{"formula": "KAlLa2O7", "sg": "P-1", "xc": "ML-r2SCAN", "remark": "without LO-TO splitting", "highest zone-center phonon frequency [cm-1]": 1109}
{"formula": "GdLaO5Ta", "sg": "P31m", "xc": "ML-r2SCAN", "electronic permittivity": 5.53}
{"formula": "AtCl9Dy3LaNi", "sg": "P-1", "xc": "ML-HSE06", "remark": "4f levels left out", "estimated band gap [eV]": 1.59}
{"formula": "ClFSb2Se4Sn2", "sg": "Pnma", "xc": "ML-HSE06", "estimated band gap [eV]": 1.47}